We used a machine-learned model to estimate what the named method would give for every value below; these are not calculations or measurements. Some random noise has been added.

In this work, the pair binding strength (energy by which the neutral pair lies below its separate neutral constituents) for substitutional Nb adjacent to a single Na atom replacing Ge in Ge at the estimated HSE06 level is about 2.27 eV.
Estimated HSE06 predicts the pair binding energy for Y on the Ge sublattice and one B atom in an interstitial position side by side in Ge (Fd-3m) (remark: all defects neutral) to be 3.8 eV.
Estimated HSE06 | a defect pair in SiGe, ordered as zinc blende (the real alloy is random) with a single Zr atom replacing Si next to substitutional W on the Ge site | pairing energy (isolated neutral defects minus neutral pair, positive if bound) | 2.09 eV
With exchange and correlation described by estimated HSE06, the pair binding energy (energy of the isolated neutral defects minus that of the neutral pair) for an interstitial Ru atom paired with one Li atom in an interstitial position at nearest-neighbour distance in germanium is 1.3 eV.
Method: estimated HSE06; property: defect-defect binding energy; structure: an extra Nb atom between lattice sites in the first coordination shell of interstitial Zr in SiGe (remark: all defects neutral); value: 1.42 eV.
For the defect-pair binding energy for interstitial Co and P on the Si sublattice on neighbouring sites in SiGe, ordered as zinc blende (the real alloy is random) (remark: all defects neutral), the estimated HSE06 value is 0.4 eV.
The estimated HSE06 result for the interstitial detachment energy (cost of moving the added interstitial far from the cluster, all species neutral) of the complex formed when an interstitial Cr atom joins the vacancy-centred GaV cluster in silicon is 2.8 eV.
With estimated HSE06, the neutral complex binding energy for the first-neighbour pair formed by one C atom in place of a host Ge atom and an interstitial Nb atom in Ge is 1.3 eV.
Next is the nearest-neighbour configuration of interstitial Mn and an interstitial Ag atom in Si (remark: all defects neutral), where estimated HSE06 puts the pairwise binding energy at 0.5 eV.
For a system consisting of Sc at an interstitial site with the P_Si substitutional defect as its nearest neighbour in SiGe, ordered as zinc blende (the real alloy is random), the estimated HSE06 neutral-state binding energy is about 0.7 eV.
The short answer is that the estimated HSE06 trapping energy (energy released when the neutral cluster binds one more neutral interstitial) for Si containing an interstitial Zr atom attached to the GaV complex is about 2.7 eV.
For a dopant-vacancy complex of composition SSb2V in Si, estimated HSE06 gives the total binding energy (fully separated minus clustered, neutral charge states throughout) as 5.8 eV.
Applied to the Cl interstitial bound to the vacancy-dopant cluster P4V in Ge (remark: all defects neutral), estimated HSE06 gives the interstitial trapping energy as 2.03 eV.
In the case of a dopant-vacancy complex of composition P2MgV in Si (Fd-3m), the total binding energy (energy released on assembling the neutral cluster from isolated neutral defects) from estimated HSE06 is about 6.4 eV.
Note on the first-neighbour pair formed by As at a site normally held by Ge and a single Mo interstitial in germanium: neutral binding energy (referenced to the two isolated neutral defects, positive if pairing is favoured) with estimated HSE06 is 0.53 eV.
The pair binding energy (energy of the isolated neutral defects minus that of the neutral pair) for the Pd interstitial immediately neighbouring the Cu interstitial in SiGe, ordered as zinc blende (the real alloy is random), according to estimated HSE06, is about 0.4 eV.
The neutral-state binding energy that estimated HSE06 assigns to a pair of adjacent defects in Ge comprising one Co atom in place of a host Ge atom and one Ru atom in an interstitial position is about 1.4 eV.
Next is one Ni atom in an interstitial position in the first coordination shell of Nb on a host lattice site in Si (remark: all defects neutral), where estimated HSE06 puts the pairwise binding energy at 1.10 eV.
